ML-DFT (r2SCAN) predicts that trigonal CdCsH6Rh in P312 (temperature: 300) has an isotope-pure κph at T = 300 K, averaged over directions (BTE, r2SCAN) of 2.46 W/(m·K).
ML-DFT (r2SCAN) predicts that the (20-1) surface of KGa(SO4)2 in C2/m has a surface energy σ of 0.44 J/m2.
ML-DFT (r2SCAN) gives tetragonal AlSr3 in I4/mmm an E_form of -0.05 eV atom⁻¹.
ML-HSE06 with spin–orbit coupling gives Al0.5Ga0.5Sb/In0.9375Ga0.0625As on AlP0.1875Sb0.8125(001) (remark: this method failed a lab check) a barrier height for electrons going from Al0.5Ga0.5Sb to In0.9375Ga0.0625As of -1.27 eV.
ML-BEEF-vdW, on RPBE's structures gives cubic ordered Ga0.75Al0.25(110) in Fm-3m an E_ads(N) from BEEF-vdW of -0.12 eV.
ML-r2SCAN+rVV10 gives amorphous Mn79Sc21 oxynitride with 24% N (remark: a learned potential made the glass) a formation energy per atom of -1.96 eV atom⁻¹.
ML-DFT (r2SCAN) gives the (100) surface of Hf3Al2O in P4132 a work function Φ of 3.66 eV.
ML-HSE06 with spin–orbit coupling gives the Ge0.53125Si0.46875/Al0.25Ga0.75As0.9375P0.0625 heterojunction (substrate: Ge(110)) (remark: this method failed a lab check) a barrier height for holes going from Si0.46875Ge0.53125 to Al0.25Ga0.75As0.9375P0.0625 of 0.44 eV.
ML-r2SCAN+rVV10 with HSE06 band edges gives a Cd (10-10) contact to ML MoSe2 (remark: this method failed a lab check) an electron injection barrier of 0.55 eV.
ML-r2SCAN+rVV10 gives an Os (0001) contact to ML PtTe2 a work of separation without relaxation of 1.83 J/m2.
ML-r2SCAN+rVV10 predicts that AgMg(110) on Ta-ended TaN(10−12) (tungsten carbide structure) (remark: this method failed a lab check) has an ideal work of separation of 2.69 J/m2.
ML-HSE06 with spin–orbit coupling predicts that the Mg0.125Cd0.875Te/CdTe heterojunction (substrate: MgS0.0625Te0.9375(001)) (remark: this method failed a lab check) has a barrier height for electrons going from Cd0.875Mg0.125Te to CdTe of -0.11 eV.